Compound & Method & Remark & Gravimetric density [g/cc] \\
\hline
a-Hf$_{0.74}$Si$_{0.26}$O$_{0.98}$N$_{0.68}$ & ML-r2SCAN+rVV10 & a learned potential made the glass & 8.26 \\